Estimated by a model fitted to DFT

At the ML-HSE06 level, a N-for-O substitution complexed with a Sn-for-Hf substitution (NO–SnHf) in monoclinic HfO2 (remark: shallow levels aren't counted) shows a transition level ε(+4/+3) measured from the VBM of 1.08 eV.